Predictions of a model fitted to DFT (not simulated directly).

Task: estimate the ML-r2SCAN result for HfSnO4 [Cm, no. 8].
Answer: highest electromechanical coupling k² in the thickness-shear mode 0.6 %

Task: estimate the ML-r2SCAN result for Ga7TlAs8 [F-43m].
Answer: highest electromechanical coupling k² in the thickness-shear mode 0.8 %